| formula | symmetry | system | method | remark | result |
|---|---|---|---|---|---|
| orthorhombic W₂C(010) grown on hexagonal Sc₅Ge₃(0001) | - | - | ML-r2SCAN+rVV10 | this method failed a lab check | work of separation 4.0 J/m² |
| a-Ga₀.₄₄La₀.₃₅Sn₀.₂₁O₁.₆₀₅ | - | - | ML-r2SCAN+rVV10 | a learned potential made the glass | density 5.9 g/cm³ |
| orthorhombic vanadium rhodium germanide (V₂Rh₃Ge) | #65 | (201) surface | ML-DFT-PBEsol | - | work function 4.7 eV |
| monoclinic indium copper phosphide (In₂CuP₂) | #12 | (001) surface | ML-DFT-r2SCAN | - | work function 4.4 eV |
| Co(0001) on C(001) (diamond structure) | - | - | ML-r2SCAN+rVV10 with HSE06 band edges | - | electron barrier 4.4 eV |
| F-43m BP(110) on P-3m1 SrMg2As2(0001) | - | - | ML-r2SCAN+rVV10 with HSE06 band edges | - | valence offset (film less substrate) -0.6 eV |
| triclinic nickel tantalum vanadium oxide (Ni₄Ta₇VO₂₄) | #1 | - | ML-r2SCAN+U | - | formation energy -2.7 eV per atom |
| hexagonal WS₂(0001) with a cubic Cu(110) overlayer | - | - | ML-r2SCAN+rVV10 with HSE06 band edges | this method failed a lab check | electron barrier 0.5 eV |